Q: What does ML-r2SCAN+rVV10 give for amorphous W43Ge39Sr12Zr6 oxide (remark: a learned potential made the glass)?
A: The formation energy relative to the pure elements is -2.22 eV per atom.